# Approximate values from a learned model for known or invented materials (not calculations)

compound  space group  theory  predicted onset–gap separation (E_onset − E_gap) [eV]
CeTh3Sn2Ir2S13  Pna21  ML-r2SCAN shifted to the HSE06 gap  0.141
BaMgTi2BeSnO9  C2/c  ML-r2SCAN shifted to the HSE06 gap  0.164